Compound; Symmetry; Functional; Result
barium magnesium silver silicide BaMg2AgSi; I4mm, no. 107; ML-r²SCAN; density 4.29 g/cm³
Mg4RuGa3 intermetallic; Pm, no. 6; ML-r2SCAN+rVV10; largest atomic moment 0.280 μB